ML estimates for materials that may not exist

C17H18Br2N2O (space group P-1, No. 2); ML-r2SCAN+rVV10; me*: 6.5 mₑ
Rb2AsCl5 (space group Pbca); ML-r2SCAN+rVV10; me*: 1.61 mₑ
InGa7Ge3TeO21 (space group Pm, No. 6); ML-r2SCAN+rVV10; me*: 0.30 mₑ
In3BiN4 (space group Pbca, No. 61); ML-HSE06 with spin-orbit coupling where it matters; me*: 0.240 mₑ
Tl2CdSnS4 (space group I-42m, No. 121); ML-r2SCAN+rVV10; me*: 0.43 mₑ
KNa3Pa4O12 (space group Im-3); ML-r²SCAN; me*: 4.6 mₑ
Rb2Ni3S4 (space group Fmmm, No. 69); ML-r²SCAN; me*: 1.29 mₑ
InFeWO6 (space group P42nm, No. 102); ML-r2SCAN+U; me*: 3.0 mₑ
Ba4CaTiNb2O12 (space group P63mc); ML-r²SCAN; me*: 1.85 mₑ
Zn(BrO3)(OH) (space group Cc, No. 9); ML-r2SCAN+rVV10; me*: 2.07 mₑ
Fe3Si6W3O25 (space group P1); ML-r2SCAN+U; me*: 16.6 mₑ
La(OH)Br2 (space group P21/m, No. 11); ML-r2SCAN+rVV10; me*: 3.4 mₑ
Na2Ag3F8 (space group P-1, No. 2); ML-r²SCAN; me*: 16.4 mₑ
Cs3Rb4KF8 (space group R-3m, No. 166); ML-r²SCAN; me*: 0.47 mₑ
Ba3Al2RuO8 (space group R3, No. 146); ML-r2SCAN+U; me*: 11.6 mₑ
Ba7SrI16O48 (space group P1, No. 1); ML-r2SCAN+rVV10; me*: 4.0 mₑ
KTlSiSe3 (space group C2/m); ML-r2SCAN+rVV10; me*: 0.81 mₑ
C9H13ClN2O2 (space group P-1, No. 2); ML-r2SCAN+rVV10; me*: 6.3 mₑ
FrSeO2Cl (space group P21/m, No. 11); ML-r2SCAN+rVV10; me*: 0.70 mₑ
La2C2O7 (space group P41212, No. 92); ML-r2SCAN, without spin-orbit coupling, over all directions; me*: 12.1 mₑ
C17H17ClN2 (space group P-1, No. 2); ML-r2SCAN+rVV10; me*: 6.4 mₑ
C11H16N2O3 (space group P-1, No. 2); ML-r²SCAN; me*: 7.0 mₑ
InSiPO (space group P63mc, No. 186); ML-HSE06 with spin-orbit coupling where it matters, over all directions; me*: 0.32 mₑ
C16H14N2Se3 (space group Cmc21, No. 36); ML-r2SCAN+rVV10; me*: 3.8 mₑ
Na2AlNbO5 (space group Cc); ML-r²SCAN; me*: 1.12 mₑ
C24H20I2N4O10 (space group P-1); ML-r²SCAN; me*: 7.5 mₑ
ZnCr7As7Se9 (space group Ama2, No. 40); ML-r2SCAN+rVV10; me*: 1.75 mₑ
K2MnCr2S6 (space group C2/m, No. 12); ML-r2SCAN+rVV10, without spin-orbit coupling, over all directions; me*: 2.02 mₑ
Na3(SeO4)Cl (space group P-43m, No. 215); ML-r²SCAN; me*: 0.58 mₑ
Sr2SnSeS3 (space group Ama2); ML-r2SCAN+rVV10; me*: 0.52 mₑ
Li2CdCl4 (space group I-42m, No. 121); ML-r2SCAN+rVV10; me*: 0.54 mₑ
Ba3Sc2H2O5 (space group I4/mmm); ML-r²SCAN; me*: 1.17 mₑ